Estimates from a network trained on simulations for real and hypothetical materials

At the ML-r2SCAN level, the (10-12) facet of Gd<sub>3</sub>Mn<sub>7</sub>B<sub>2</sub> [P6<sub>3</sub>/mmc, hexagonal] shows a surface energy per unit area of 1.60 J m⁻².
According to ML-PBEsol, the (100) facet of NdIrGe [Pnma, orthorhombic] has a surface energy per unit area of 1.40 J m⁻².
At the ML-r2SCAN level, the (001) facet of Ag<sub>5</sub>SnP [P4/mmm, tetragonal] shows a surface energy per unit area of 0.68 J m⁻².
At the ML-r2SCAN level, the (011) facet of MgMn<sub>4</sub>Sn<sub>6</sub> [Pmmm, orthorhombic] shows a surface energy per unit area of 0.71 J m⁻².